Estimated by a model fitted to DFT

hafnium nitride (100) on top of molybdenum diphosphide (010) by ML-predicted r2SCAN+rVV10 => work of separation per unit area 2.02 J/m2
LaCd(100) on top of tetragonal hafnium oxide (001) by ML-predicted r2SCAN+rVV10 (remark: this method failed a lab check: work of separation) => work of separation per unit area 1.69 J/m2